Machine-learning estimates (not first-principles results):

ML-r²SCAN predicts that a crystalline HfAlNb<sub>2</sub> electrode on a-ZrO<sub>2</sub>, with 2 interfacial O atoms per nm² (remark: a learned potential made the glass) has an unrelaxed work of separation of 3.63 J/m2.
ML-r²SCAN gives a crystalline NbAlN<sub>2</sub> electrode on a-HfO<sub>2</sub> (remark: a learned potential made the glass) an unrelaxed work of separation of 2.95 J/m2.
ML-r²SCAN gives a LuNi electrode on a-HfSiO<sub>4</sub> (remark: a learned potential made the glass) an unrelaxed work of separation of 2.34 J/m2.
ML-r²SCAN predicts that a largely disordered Cd electrode on a-ZrO<sub>2</sub> (remark: a learned potential made the glass) has an unrelaxed work of separation of 0.47 J/m2.
ML-r²SCAN predicts that a Ca<sub>3</sub>Zn electrode on a-SiO<sub>2</sub> (remark: a learned potential made the glass) has an unrelaxed work of separation of 2.97 J/m2.
ML-r²SCAN predicts that largely disordered CdSc on amorphous Al2O3 (remark: a learned potential made the glass) has an unrelaxed work of separation of 3.44 J/m2.
ML-r²SCAN gives Zr3Ni on amorphous ZrO2 (remark: a learned potential made the glass) an unrelaxed work of separation of 4.00 J/m2.
ML-r²SCAN gives a ZrCr electrode on a-HfSiO<sub>4</sub> (remark: a learned potential made the glass) an unrelaxed work of separation of 2.54 J/m2.